Surrogate-model predictions

1. HfO2 (space group Pca21, #29), vacancy–arsenic defect pair (v_Hf–As_Hf): ML-estimated HSE06 complex binding energy (energy released on pairing) for (As_Hf–v_Hf) (q = +1) formed from As_Hf (q = +1) + v_Hf (q = 0) 0.72 eV
2. ZrSiO4 (space group I41/amd, #141), v_O-mediated Cl_O diffusion, zircon-type, singly positive: ML-r2SCAN migration barrier 4.07 eV
3. alpha-quartz GeO2 (space group P3121), Cu on Ge's site next to interstitial H: surrogate HSE06 complex binding energy (energy released on pairing) for (Cu_Ge–H_i) (q = 0) formed from Cu_Ge (q = -1) + H_i (q = +1) 1.84 eV
4. MoS2 (space group P63/mmc, #194), vanadium interstitial migration, bulk 2H, singly positive: estimated r2SCAN migration barrier 1.14 eV
5. Al2O3 (space group R-3c), K migration by the vacancy mechanism, corundum, on Al's site, paired with a vacancy of Al, charge -5: ML-predicted r2SCAN migration barrier 2.61 eV
6. β-SiC, rhenium–germanium defect pair (Re_Si–Ge_Si): ML-predicted HSE06 complex binding energy (energy released on pairing) for EF at midgap -0.03 eV
7. zircon-type HfSiO4, vacancy–zirconium defect pair (v_O–Zr_Si): ML-predicted HSE06 complex binding energy (energy released on pairing) for EF at the CBM 0.68 eV
8. ordered Hf0.5Zr0.5O2 (space group Pc, #7), sulfur–cadmium defect pair (S_O–Cd_Zr), modeled as an ordered alloy: ML-predicted HSE06 complex binding energy (energy released on pairing) for (Cd_Zr–S_O) (q = +6) formed from Cd_Zr (q = 0) + S_O (q = +6) 3.01 eV
9. Cu2O (space group Pn-3m, #224), rhenium–calcium defect pair (Re_Cu–Ca_Cu): ML-estimated HSE06 complex binding energy (energy released on pairing) for (Ca_Cu–Re_Cu) (q = +2) formed from Ca_Cu (q = +1) + Re_Cu (q = +1) -0.19 eV
10. cubic Y2O3 (space group Ia-3), Al on Y's site next to Ba on Y's site: ML-predicted HSE06 (remark: shallow levels aren't counted) trap level Et − Ev (-1/0) 1.26 eV
11. hexagonal La2O3 (space group P-3m1), Fe on La's site next to interstitial C: estimated HSE06 (remark: shallow levels aren't counted) trap level Et − Ev (-1/+1) 3.27 eV
12. zinc-blende ZnS (space group F-43m), interstitial Cu next to interstitial Fe: ML-estimated HSE06 (remark: shallow levels aren't counted) trap level Et − Ev (-1/+1) 2.84 eV
13. cubic In2O3, vacancy–beryllium defect pair (v_O–Be_In): ML-HSE06 complex binding energy (energy released on pairing) for (Be_In–v_O) (q = +1) formed from Be_In (q = -1) + v_O (q = +2) 1.74 eV
14. diamond cubic Si (space group Fd-3m), interstitial Be next to interstitial Co: ML-HSE06 complex binding energy (energy released on pairing) for neutral pair from neutral constituents 0.59 eV
15. monoclinic ZrO2 (space group P21/c), Ca on Zr's site next to interstitial O: ML-estimated HSE06 complex binding energy (energy released on pairing) for (Ca_Zr–O_i) (q = -4) formed from Ca_Zr (q = -2) + O_i (q = -2) -0.32 eV
16. wurtzite GaN (space group P63mc), Be on Ga's site next to interstitial O: estimated HSE06 complex binding energy (energy released on pairing) for neutral pair from neutral constituents 1.43 eV